Compound, Space group, Functional, Predicted electronic band gap [eV]
Ca3In2Ni7, "R-3m, #166", ML-r²SCAN, 0.00
Sr5Al6SiGe8Pt, "Fmmm, #69", ML-r²SCAN, 0.00